Estimated by a model fitted to DFT

4H-SiC, Pt on C's site next to interstitial H | ML-HSE06 | pair binding energy at total charge +1 1.46 eV
wurtzite AlN, As occupying one N site and the Ca_Al substitutional defect side by side | surrogate HSE06 (remark: shallow levels aren't counted) | +3/+2 thermodynamic level (from VBM) 0.9 eV
monoclinic HfO2 (P21/c), V_Hf vacancy paired with a Be_i interstitial | ML-estimated HSE06 | complex binding energy for total charge +2 1.66 eV
wurtzite GaN, Nb at a site normally held by Ga in the first coordination shell of the Si-on-N substitution | ML-estimated HSE06 (remark: shallow levels aren't counted) | position of the +1/0 level above the VBM 2.72 eV